- rubidium yttrium selenide (RbYSe2) (R-3m), N replacing Se: an ML model of the study of a defect (r2SCAN+rVV10, against HSE06's band edges, with one trapped carrier's self-interaction removed) (remark: further charges may be stable) defect's formation energy in mid-gap, under the growth that favours it 1.38 eV
- RbNaCoMnSe3 (P21/m), vanadium replacing Na, in the growth that favours it most: ML-r2SCAN with HSE06 band edges (remark: further charges may be stable) formation energy with Fermi level in mid gap 1.46 eV
- yttrium aluminum nitride (YAl2N3) (P-3m1), native N interstitial, in the growth that favours it most: ML-r2SCAN with HSE06 band edges (remark: further charges may be stable) formation energy with Fermi level in mid gap 3.37 eV
- iron chromium tungsten oxide (Fe7CrW12O48) (R3), Cr vacancy defect, in the growth that favours it most: ML-r2SCAN with HSE06 band edges (remark: further charges may be stable) formation energy with Fermi level in mid gap 4.31 eV
- Bi2OSe2 (P4/nmm), Zr replacing Bi: an ML model of the study of a defect (r2SCAN+rVV10, against HSE06's band edges) (remark: further charges may be stable) defect's formation energy in mid-gap, under the growth that favours it 1.01 eV
- Al2Mo3O12 (Pbcn), Sb on Mo's site, in the growth that favours it most: ML-r2SCAN with HSE06 band edges (remark: further charges may be stable) formation energy with Fermi level in mid gap 2.70 eV
- MgGeP2 (I-42d), Sn replacing Ge: an ML model of the study of a defect (r2SCAN, against HSE06's band edges) (remark: further charges may be stable) defect's formation energy in mid-gap, under the growth that favours it 0.21 eV
- CdSnAs2 (I-42d), interstitial H, in the growth that favours it most: ML-r2SCAN+rVV10 with HSE06 band edges (remark: further charges may be stable) formation energy with Fermi level in mid gap 1.14 eV
- Na2ZnGeS4 (Pc), S vacancy defect, in the growth that favours it most: ML-r2SCAN with HSE06 band edges (remark: further charges may be stable) formation energy with Fermi level in mid gap 1.52 eV
- Sr4Se3S (R-3m), Sr on the S site, in the growth that favours it most: ML-r2SCAN with HSE06 band edges (remark: further charges may be stable) formation energy with Fermi level in mid gap 1.44 eV
- SrNbO2N (I4cm), Sb replacing Nb: an ML model of the study of a defect (r2SCAN, against HSE06's band edges) (remark: further charges may be stable) defect's formation energy in mid-gap, under the growth that favours it 0.47 eV
- In2SbP (P-4m2), Mn on In's site: an ML model of the study of a defect (r2SCAN+rVV10, against HSE06's band edges) (remark: further charges may be stable) defect's formation energy in mid-gap, under the growth that favours it 0.81 eV
- In2Ge2O7 (Fd-3m), Pd interstitial defect: an ML model of the study of a defect (r2SCAN, against HSE06's band edges) (remark: further charges may be stable) defect's formation energy in mid-gap, under the growth that favours it 2.91 eV
- cadmium zinc sulfide (CdZn3S4) (R3m), Zn on the Cd site, in the growth that favours it most: ML-r2SCAN+rVV10 with HSE06 band edges (remark: further charges may be stable) formation energy with Fermi level in mid gap -0.17 eV
- barium beryllium bismuth phosphide (Ba2BeBiP) (P21/m), Si replacing P, in the growth that favours it most: ML-r2SCAN+rVV10 with HSE06 band edges (remark: further charges may be stable) formation energy with Fermi level in mid gap 1.16 eV
- CsCuZnSnSe4 (I-4), Al replacing Sn, in the growth that favours it most: ML-r2SCAN+rVV10 with HSE06 band edges (remark: further charges may be stable) formation energy with Fermi level in mid gap 0.20 eV